ML-r2SCAN+rVV10 predicts that Fdd2 Y3Ge5(011) on P3121 Te(10-10) (remark: this method failed a lab check) has an interface separation energy of 1.1 J m⁻².
ML-r2SCAN with HSE06 band edges gives N on S's site in BiIrS [P213] (remark: further charges may be stable) a donor level (0/+1) above Ev of 0.4 eV.
an ML model of the study of a defect (r2SCAN, against HSE06's band edges, with one trapped carrier's self-interaction removed) gives As on Se's site in Ba6Sc6Se10S5 [I-42d] (remark: further charges may be stable) a defect formation energy E_f (EF at midgap, most favorable chemical potentials) of 1.0 eV.
ML-DFT-r2SCAN predicts that a-HfO₂ with an Ag₃Cd metal gate (remark: a learned potential made the glass; this method failed a lab check) has a gate electrode EWF of 3.9 eV.
ML-r2SCAN+rVV10 gives Ta₅B₆(111) on top of iridium(110), fit 4 (remark: this method failed a lab check) an interface separation energy of 5.7 J m⁻².
ML-r2SCAN+rVV10 with HSE06 band edges gives the barium zinc fluoride (010)/SiC₂N₄(111) heterojunction a valence-band offset (BaZnF₄ minus SiC₂N₄) of -2.5 eV.
ML-DFT-r2SCAN gives AuGe₂La₂Ni [P6̄m2] a modulus of rigidity (G) of 36 GPa.
ML-r2SCAN+rVV10 gives As₂MgSn [R3m] (at 300 K) an isotopically pure lattice thermal conductivity of 15 W/(m K).
ML-PBE0 gives Zr at the La position (Zr(La)) in AlLa₂O₆Rh [R3̄] (remark: further charges may be stable) a donor level (0/+1) above Ev of 2.9 eV.
ML-DFT-r2SCAN gives the (31̄2̄1) surface of Cs₂NaO₉P₃ [R3] a specific surface energy of 0.3 J m⁻².
ML-r2SCAN+rVV10 gives SeSiTe [Pnna] a modulus of rigidity (G) of 11 GPa.
ML-DFT-HSE06 gives Cr at the Hf position (Cr(Hf)) in Hf₃O₈Ti [P1̄] (remark: further charges may be stable) a donor level (0/+1) above Ev of 1.1 eV.
ML-r2SCAN+U+rVV10 predicts that Br₁₀Cs₄H₂I₄Ni₃ [I4mm] has a predicted band gap of 0.8 eV.
ML-DFT-r2SCAN gives Mn2Fe3V3 [P4mm] a modulus of rigidity (G) of 88 GPa.
ML-r2SCAN+rVV10 predicts that Nb(110) on LaB6(111) (calcium hexaboride structure) (remark: this method failed a lab check) has a work of interfacial separation per unit area of 3.2 J m⁻².
an ML model of a dielectric-dependent hybrid + SOC gives the β-Al₀.₇₅Ga₁.₂₅O₃–β-In₀.₂₅Ga₁.₇₅O₃ heterointerface (substrate: β-Al₁.₅In₀.₂₅Ga₀.₂₅O₃(001)) (remark: this method failed a lab check) a valence-band offset (β-Al₀.₇₅Ga₁.₂₅O₃ minus β-In₀.₂₅Ga₁.₇₅O₃) of -0.1 eV.
ML-DFT-r2SCAN predicts that Ba₃O₂₆Si₄Ta₆ [P6̄2m] has an electronic part of the relative permittivity (εel) of 3.9.
ML-r2SCANh gives As₃Cr₃Ru₄S₇Se₄ [Cm] an electronic part of the relative permittivity (εel) of 14.
ML-DFT-r2SCAN gives As₃LaSr₃ [R3c] a predicted band gap of 1.3 eV.
ML-DFT-HSE06 predicts that amorphous Se53La47 oxynitride with 6% N (remark: a learned potential made the glass) has a predicted bandgap energy with band tails included of 4.3 eV.
ML-r2SCAN with HSE06's shift gives amorphous Pb33Te67 (remark: a learned potential made the glass; this method failed a lab check) a predicted band gap energy by the Tauc method of 0.8 eV.
ML-r2SCAN+rVV10 gives the (112) surface of Ir2AsO5 [Immm] a specific surface energy of 1.1 J m⁻².
ML-r2SCAN with HSE06 band edges gives Si at the Ga position (Si(Ga)) in Al₂GaN₃ [Cc] (remark: further charges may be stable) a donor level (0/+1) above Ev of 4.5 eV.
ML-DFT-r2SCAN predicts that GaGe₁₅Hf₂₄ [Imm2] has a modulus of rigidity (G) of 89 GPa.